Every entry in this file is a machine-learned estimate of what the listed functional would return, not a calculated or measured result. Some random noise has been added.

The ML-predicted DFT-HSE06 prediction for the binding energy of an adsorbed sulfur atom as a nearest neighbour of the F_Se substitutional defect in 1L MoSe2 (remark: all defects neutral) is 2.5 eV.
For As on O's site next to interstitial Li in rutile SnO2 (P42/mnm), the ML-predicted DFT-HSE06 pairing energy (energy released on pairing) for neutral defects is about 0.7 eV.
[ML-predicted DFT-HSE06] The binding energy (neutral pair relative to its separate neutral parts, positive if bound) for a single molybdenum adatom as a nearest neighbour of a single palladium adatom in 1L WSe2 is about 2.7 eV.
Within ML-predicted DFT-HSE06, the defect binding energy (pair and separate parts all uncharged, positive means bound) for the bromine-on-S substitution and an adsorbed boron atom side by side in 1L WS2 comes to about 3.1 eV.
